Estimates, from a fitted model

Columns: ML-estimated elastic constant C11 [GPa]; ML-estimated thermal conductivity [W/m·K]; ML-estimated mean atomic volume [Å³]; ML-estimated Youngs modulus [GPa]
GdNi2F7, 131, 2.5, 12.2, 98
C$_3$B$_2$O$_6$, 27.1, 6.2, 12.9, 20.8
Mg3B2(SiO4)3, 281, 4.2, 9.6, 203
In2GaAsO7, 200, 5.3, 12.6, 140
SeF$_6$, 8.9, 1.5, 14.8, 10.6
MnFe$_2$Ir, 232, 30, 12.8, 273
SiNi$_2$Pd, 282, 12, 11.8, 228
Er$_2$Cr$_4$Sn$_2$Se$_3$O$_{17}$, 178, 2.1, 12.9, 127
YRh$_2$B$_2$C, 286, 24, 12.2, 160
WNbB, 518, 48, 12.7, 459
Rb$_{1.75}$K$_{0.25}$SnCl$_6$, 18.4, 0.9, 29, 15.7
LaIn$_5$Cu, 103, 34, 24, 80
FeCo$_{0.98}$V$_{0.02}$Ni, 215, 80, 11.4, 174
CaNi(CO$_3$)$_2$, 221, 4.9, 10.4, 128
FeNO3, 131, 5.4, 11.4, 74
TiN$_{0.576}$C$_{0.384}$, 548, 44, 9.9, 473
MoC, 618, 130, 10.3, 546
CaBaSO, 102, 2.6, 22, 85
Cd$_3$W, 165, 23, 19.2, 122
KCoI$_3$, 24.8, 0.74, 35, 16.7
Fe$_{2.925}$Sr$_{0.081}$Mg$_{0.069}$Al$_{1.9}$Si$_{2.4}$Ge$_{0.6}$O$_{12}$, 296, 3.7, 9.7, 227
Ni$_{1.9}$O$_{0.1}$PdAu, 220, 63, 13.4, 151
Mg0.14Ca0.86O (Fm-3m), 231, 10, 13.2, 195
Mn$_{2.43}$Fe$_{0.4418}$Ga$_{0.0282}$Ca$_{0.12}$Al$_{1.98}$Si$_3$O$_{12}$, 306, 4.2, 9.8, 235